These notes report only estimates from a machine-learned model of what the named methods would give, not calculations or measurements. Some random noise has been added.

For Sn on a host lattice site located at the SiGe(100)/Gd$_{3}$Si$_{5}$ boundary (remark: an idealized interface), the energy of segregation (dopant at the optimal interface site minus dopant in the semiconductor) at the estimated r2SCAN level of theory is 0.0 eV.
The entry for Mo at an interstitial site located at the Si(110)/Os (hcp) boundary (remark: an idealized interface) records the estimated r2SCAN interfacial segregation energy as about -2.00 eV.
The table lists the estimated r2SCAN segregation energy for the O_i defect at the plane of contact between VNi$_{3}$ and Si(110) (remark: an idealized interface) as about -0.9 eV.
Going by estimated r2SCAN, the segregation energy (energy change on moving the dopant from inside the semiconductor to its most stable interface site) for Bi on the Si sublattice at the plane of contact between VSi$_{2}$ and Si(110) (remark: an idealized interface) should be about -0.9 eV.
The estimated r2SCAN number for the dopant segregation energy (best interface site relative to the semiconductor interior, negative if the interface is preferred) of Mo$_{3}$Ge on SiGe(110) with a single Zn atom replacing Si at the interface (remark: an idealized interface) is about -1.22 eV.
In the estimated r2SCAN description of the Lu (hcp)/Si(111) interface with As occupying one Si site (remark: an idealized interface), the interface segregation energy (referenced to the dopant inside the semiconductor, negative if the best interface site attracts it) is -1.4 eV.
[estimated r2SCAN] The segregation energy (energy change on moving the dopant from inside the semiconductor to its most stable interface site) for the Co_i defect at the interface between Hf$_{4}$CuSi$_{4}$ and Si(100) (remark: an idealized interface) is -2.60 eV.
For reference, the estimated r2SCAN dopant segregation energy for a substitutional Sn atom at the interface of Si(111) with an overlayer of Yb (remark: an idealized interface) is -0.14 eV.
The best-site segregation energy (interface minus semiconductor interior) that estimated r2SCAN assigns to N at an interstitial site at the interface that Si(110) forms with Mg (hcp) (remark: an idealized interface) is -2.92 eV.
The table lists the estimated r2SCAN segregation energy (final minus initial energy as the dopant leaves the semiconductor interior for the best interface site) for the Pd$_{2}$Ge (Fe2P type)/Si(111) interface with Sb substituting for Si (remark: an idealized interface) as -0.5 eV.
For Sn on a host lattice site in the interfacial region of Ru$_{2}$Si (Co2Si type)/SiGe(100) (remark: an idealized interface), the interfacial segregation energy (energy at the preferred interface site, taking the semiconductor interior as zero) at the estimated r2SCAN level of theory is about -0.1 eV.
Note that the estimated r2SCAN best-site segregation energy for an interface between TiRh$_{3}$ and Si(100) containing the Mn interstitial (remark: an idealized interface) is -1.8 eV.
At the estimated r2SCAN level, the interfacial dopant segregation energy for an extra Zr atom between lattice sites at the interface of Rh on Si(100) (remark: an idealized interface) is about -3.6 eV.
The estimated r2SCAN functional places the segregation energy for an interstitial H atom at the plane of contact between Pd$_{5}$In$_{3}$ and Si(111) (remark: an idealized interface) at about -1.2 eV.
